Wherever a method is named below, the value is a machine-learned estimate of what it would give, not a calculation or measurement. Some random noise has been added.

In the case of the Bi_O–Ag_i pair in alpha-quartz silica, the complex binding energy (neutral defects, positive if bound) from estimated DFT-HSE06 is 3.6 eV.
The estimated DFT-r2SCAN number for the separation energy per unit area (after relaxation, impurity kept on the side that minimizes the energy) of an overlayer of Ni(001) on baddeleyite-structured HfO2(001) with 1.1e15 atoms/cm² of Cl at the buried interface (remark: not checked against measurements) is 0.39 J/m².
Applied to the nearest-neighbour configuration of a single Al adatom and the Zn adatom in monolayer WSe2, estimated DFT-HSE06 gives the neutral binding energy (referenced to the two isolated neutral defects, positive if pairing is favoured) as about 1.6 eV.
For the interstitial detachment energy (cost of moving the added interstitial far from the cluster, all species neutral) for a vacancy with three Se on neighbouring lattice sites in diamond cubic Si (Fd-3m) with an interstitial Zr atom attached, the estimated DFT-HSE06 value is 2.09 eV.
Modelling a single Sc interstitial at the boundary between Ge(100) and a film of NiSi (remark: an idealized interface) with estimated DFT-r2SCAN, one finds that the segregation energy per dopant atom is -2.46 eV.
